Crystal, Symmetry, Method, Solar absorptance of an opaque sample [%]
Sc₈Ge₃PTe₄, C222₁, ML-r2SCAN meta-GGA, 58.4